Machine-learning estimates, not calculations

compound & case & theory & migration barrier [eV] \\
\hline
HfO2 & vacancy-assisted Se on O sites (with V_O) [0], polar orthorhombic & ML-estimated r2SCAN & 2.96 \\